Predictions of a model fitted to DFT.

ML-HSE run on Th3PuO8 in R-3m, O vacancy (remark: further charges may be stable) finished: (+1/0) thermodynamic transition level above the valence band edge = 3.10 eV
ML-r²SCAN run on KYO2 in P63/mmc finished: r2SCAN electronic dielectric constant = 3.36
ML-r²SCAN run on KTb5Se8 in P4122, at 300 K finished: isotopically pure lattice thermal conductivity = 1.39 W m-1 K-1
ML-r²SCAN run on nickel monoboride/aluminum phosphide (110) finished: interfacial energy = 0.99 J m⁻²
ML-r²SCAN run on Sr2La3Ag3Hg6Ge6 in C2/m finished: bulk modulus = 63 GPa
ML-r²SCAN run on GdNi6Cu in P4/mmm finished: bulk modulus = 163 GPa
ML-r²SCAN run on MgTlSiN3 in P61 finished: enthalpy of formation = -0.55 eV atom⁻¹
ML-HSE run on WO4(11-1) surface in C2/c, from the bulk band edges finished: VBM depth below vacuum = 9.42 eV
ML-r²SCAN run on Ti8PdCu3 in P4/mmm finished: free-carrier plasma frequency = 3.32 eV
ML-r²SCAN with HSE06 band edges run on cobalt distannide/3C-SiC(100) (remark: this method failed a lab check) finished: Schottky barrier height for electrons = 0.58 eV
ML-r²SCAN run on amorphous SiO2/HfO2 with an oxide layer of 75% Y and 25% Dy (remark: a learned potential made the glass; this method failed a lab check; the HfO2 is largely crystalline) finished: ΔVt = -0.390 V
ML-r²SCAN run on La2Au12Ga7 in Cmcm finished: enthalpy of formation = -0.45 eV atom⁻¹
ML-r²SCAN run on EuLa2O4 in R-3, (11-20) surface finished: VBM depth below vacuum = 1.79 eV
ML-RPBE run on Sn13OsO14 in R-3, (01-12) surface finished: RPBE-calculated sulfur adsorption energy ΔE_S* = -0.33 eV
ML-r²SCAN+rVV10 with HSE06 band edges run on monolayer SnS2 on VN(100) (remark: this method failed a lab check) finished: Schottky barrier height for electrons = 0.14 eV
ML-r²SCAN run on Sc6Ti7N12 in R-3 finished: room-temperature resistivity = 31.3 uOhm cm
ML-r²SCAN+rVV10 run on platinum(111)/α-MoB-structured tungsten monoboride (112) (remark: this method failed a lab check) finished: ideal work of separation = 4.37 J m⁻²
ML-r²SCAN run on Cd2TiS4 in Pmmm finished: estimated energy band gap = 0.31 eV
ML-r²SCAN run on Na4US5 in I4/m finished: modulus of rigidity (G) = 20.2 GPa
ML-r²SCAN+rVV10 run on TaFeSe3 in bilayer form (remark: this method failed a lab check) finished: W_sep = 0.315 J m⁻²
ML-HSE run on Sr2TiNb2WO12 in P3 (remark: without LO-TO splitting) finished: highest optical phonon frequency at Γ = 854 1/cm
ML-r²SCAN run on HfSi on CdS(10-10) finished: interfacial energy = 0.07 J m⁻²
ML-HSE run on strontium metasilicate in C2/c, O vacancy (remark: further charges may be stable) finished: (+1/0) thermodynamic transition level above the valence band edge = 2.88 eV
ML-r²SCAN on a learned potential's paths run on FeRh3 in Pm-3m, vacancy-mediated Rh self-diffusion, path: the easiest finished: migration energy = 1.52 eV